# Machine-learning estimates for known or invented materials (not first-principles results)

[ML-r2SCAN+rVV10 shifted to the HSE06 gap] TbAs₂H₁₀C₁₁I₂Br₃ (space group No. 49): long-wavelength refractive index = 1.97